Surrogate-model predictions

* θ-Al2O3, first-neighbour pair formed by C on the O sublattice and interstitial H: estimated HSE06 (remark: shallow levels aren't counted) thermodynamic charge transition level (+1/0) from the valence band 2.22 eV
* 2H-MoS2 (space group P63/mmc), complex of one B atom in place of a host Mo atom and an extra Fe atom between lattice sites at nearest-neighbour separation: estimated HSE06 complex binding energy for total charge -1 2.45 eV
* In2O3 (space group Ia-3), Li_In bound to a nearest-neighbour In vacancy [-5], bixbyite: surrogate r2SCAN activation energy for migration 1.62 eV
* monoclinic HfO2 (space group P21/c), B on Hf's site next to Ca on Hf's site: ML-predicted HSE06 binding energy with the Fermi level at mid-gap 0.22 eV
* Cu2O (space group Pn-3m), 0 state of Zr interstitial, cuprite: ML-predicted HSE06 rate-limiting migration barrier 0.64 eV
* ZrO2 (space group P21/c), interstitial As atom, q = +3, monoclinic: surrogate HSE06 kinetic barrier to long-range diffusion 3.01 eV
* crystalline InGaZnO4, with Ga and Zn ordered in rows, Ag_Zn-Mg_In complex: ML-estimated HSE06 E_B (neutral) 0.37 eV
* cubic diamond (C), interstitial oxygen beside substitutional lithium on the carbon sublattice: ML-HSE06 binding energy of the pair in charge state +2 4.39 eV